Machine-learning estimates, not calculations

## cubic scandium sesquioxide, chlorine–copper defect pair (Cl_O–Cu_Sc)
surrogate HSE06 results
binding energy (positive if they attract) (Cl_O(+1) + Cu_Sc(-2) → Cl_O–Cu_Sc(-1)): 1.95 eV

## diamond cubic Si in Fd-3m, B on Si's site next to S on Si's site
ML-estimated HSE06 results
binding energy (positive if they attract) (B_Si(-1) + S_Si(+1) → B_Si–S_Si(0)): 0.5 eV